ML estimates for known or invented materials (not first-principles results).

Crystal; Method; Remark; Mass density [g/cm^3]
non-crystalline silicon boron titanium aluminum oxide (Si0.72B0.11Ti0.12Al0.05O1.92); ML-r2SCAN+rVV10; a learned potential made the glass; 2.31